# Estimates from a network trained on simulations (not calculations)

We ran ML-DFT (r2SCAN) on Mg2Rh4AlSn [P4/mmm] and found that its Drude plasma energy ħΩ_p is 4.62 eV.